Estimates for ideal, clean interfaces

We ran surrogate r2SCAN+rVV10 on a film of cubic KI (100) on tetragonal Ba₂OTe (001) and found that its interfacial work of separation is 0.4 J/m2.
When I41/amd WB(001) on P-3m1 Ta2C(0001) is calculated with surrogate r2SCAN+rVV10, the interfacial work of separation is 5.9 J/m2.